Surrogate-model predictions

formula, theory, work of separation [J/m²]
tetragonal K2PdCl4(001)/monoclinic Zn3Mo2O9(10-2) stack, estimated r²SCAN+rVV10, 0.4